# Surrogate-model predictions for possibly hypothetical materials (not simulated directly)

When MgN3Sb4 (R3m) is calculated with ML-r2SCAN+rVV10, the resistivity–mean free path product along the worst axis is 284 ×10⁻¹⁶ Ω m².